Machine-learning estimates, not calculations

HfRu (110) grown on NdTe (100) by ML-r2SCAN+rVV10 => work of interfacial separation 2.03 J/m2
PdCu3 (110) grown on SrSb2O6 (10-12) by ML-r2SCAN+rVV10 (remark: this method failed a lab check: work of separation) => work of interfacial separation 1.59 J/m2
TbN (100) grown on KBiS2 (11-20) by ML-r2SCAN+rVV10 => work of interfacial separation 0.66 J/m2
Sr (001)/LaScO3 (001) interface by ML-r2SCAN+rVV10 (remark: this method failed a lab check: a work of adhesion's change between two substrates) => work of separation (WoS) 0.8 J/m2
Pd2Si (0001) grown on Hf (0001) by ML-r2SCAN+rVV10 => work of interfacial separation 4.45 J/m2
LaZn5 (10-10) grown on NaBr (100) by ML-r2SCAN+rVV10 (remark: this method failed a lab check: work of separation) => work of interfacial separation 0.61 J/m2
TaNi3 (100) grown on Ta2N (0001) by ML-r2SCAN+rVV10 => work of interfacial separation 5.4 J/m2
YbIn (110) grown on hexagonal BN (0001) by ML-r2SCAN+rVV10 (remark: this method failed a lab check: work of separation) => work of interfacial separation 0.55 J/m2
NbSi2 (0001) grown on CuS2 (100) by ML-r2SCAN+rVV10 => work of interfacial separation 1.73 J/m2
hexagonal La (0001) grown on NaYS2 (0001) by ML-r2SCAN+rVV10 (remark: this method failed a lab check: work of separation) => work of interfacial separation 0.68 J/m2
YZn (111) grown on NiTiO3 (0001) by ML-r2SCAN+rVV10 (remark: this method failed a lab check: work of separation) => work of interfacial separation 3.26 J/m2
Im-3m Na(110) on Fm-3m LaN(100) by ML-r2SCAN+rVV10 (remark: this method failed a lab check: work of separation) => work of interfacial separation 0.41 J/m2
body-centered cubic W (110) grown on Pd4S (100) by ML-r2SCAN+rVV10 => work of interfacial separation 4.97 J/m2
TiC (100) grown on CoSn2 (101) by ML-r2SCAN+rVV10 => work of interfacial separation 1.64 J/m2
Pnma ZrGe(110) on Pnnm PtO2(100) by ML-r2SCAN+rVV10 (remark: this method failed a lab check: work of separation) => work of interfacial separation 4.79 J/m2
ZrW2 (100) grown on InTe (111) by ML-r2SCAN+rVV10 => work of interfacial separation 3.07 J/m2